Compound, Space group, System, Theory, Remark, Result
a-Ge40Te39Se21, -, -, ML-r²SCAN+rVV10, a learned potential made the glass, density 5.10 g/cm³
RhTl8P3Br4, "R-3m, no. 166", -, ML-HSE06, -, predicted band gap 0.82 eV
amorphous Hf58Zr32Ti10 oxide, -, -, ML-r²SCAN+rVV10, a learned potential made the glass, density 7.71 g/cm³
amorphous Sn75Zr25 oxide, -, -, ML-r²SCAN with HSE06's shift, a learned potential made the glass; this method failed a lab check, predicted Tauc gap 3.03 eV
AuRhIrAg, "C2, no. 5", -, ML-r2SCAN, -, bulk modulus B 192 GPa
TlMn3Sm2H4(103) surface, "P-4, no. 81", -, ML-r2SCAN, -, E_vac − E_F 3.54 eV
V4ZrLiO8, "R-3m, no. 166", "neutral vacancy on the O sublattice, O-rich", ML-r2SCAN, -, defect formation energy 5.75 eV
amorphous Nb57Hf43 oxide, -, -, ML-r²SCAN+rVV10, a learned potential made the glass, energy of formation ΔE_f -3.20 eV atom⁻¹
a-Si28.4Ti5.8O60.5N5.3, -, -, ML-r2SCAN, a learned potential made the glass, per-atom formation energy -2.76 eV atom⁻¹
largely disordered Zr3Tc on amorphous Al2O3 with 2 O/nm² between them, -, -, ML-r2SCAN, a learned potential made the glass, unrelaxed work of separation 3.54 J/m2
PdSi–N-terminated diamond(110) interface, -, -, ML-r²SCAN with HSE06 band edges, this method failed a lab check, Schottky barrier Φ_n 2.25 eV
a-Si0.61Al0.31Zr0.08O0.88N0.64, -, -, ML-r²SCAN+rVV10, a learned potential made the glass, density 3.11 g/cm³
BiPt2(0001) surface, "P63/mmc, no. 194", -, ML-r²SCAN+rVV10, -, surface energy σ 0.99 J/m2
In4Ba5Sb6, "Pmmn, no. 59", at 300 K, ML-r2SCAN, -, isotopically pure lattice thermal conductivity 1.05 W/(m·K)
amorphous Zr42Ti35Cu23 oxide, -, -, ML-r²SCAN+rVV10, a learned potential made the glass, density 5.01 g/cm³
WErC2, "R-3m, no. 166", -, ML-r2SCAN, 4f levels left out, predicted band gap 0.00 eV
I41/amd CaCrO4(100) on Pnma LaScO3(100), -, -, ML-r²SCAN+rVV10, this method failed a lab check, ideal work of separation (W_sep) 1.26 J/m2
GaLaO3, "Cmcm, no. 63", -, "ML-r²SCAN, quasi-harmonic to first order", -, α_V/3 at 300 K (r2SCAN) 6.4 ×10⁻⁶ K⁻¹
KNb0.5Sb0.5O3/PbHfO3 heterojunction (substrate: KTaO3(001)), -, -, an ML model of a dielectric-dependent hybrid + SOC, this method failed a lab check, E_c(PbHfO3) - E_c(KNb0.5Sb0.5O3) -0.32 eV
CaP2O6, "P-31m, no. 162", Si on the P site, ML-HSE06, further charges may be stable, (0/-1) charge transition level above the VBM 1.05 eV
"Sc on amorphous ZrO2, with 7 O/nm² at the interface", -, -, ML-r2SCAN, a learned potential made the glass; this method failed a lab check, eWF 3.49 eV
ScAg–Ge(100) interface, -, -, ML-r²SCAN with HSE06 band edges, this method failed a lab check, Schottky barrier Φ_n 0.25 eV
orthorhombic LaGaO3(110)/hexagonal WS2(0001) heterointerface, -, -, ML-r²SCAN+rVV10 with HSE06 band edges, -, E_v(LaGaO3) - E_v(WS2) -1.77 eV
a-Te43P23Mo17S17, -, -, ML-r²SCAN+rVV10, a learned potential made the glass, Young's modulus 28.4 GPa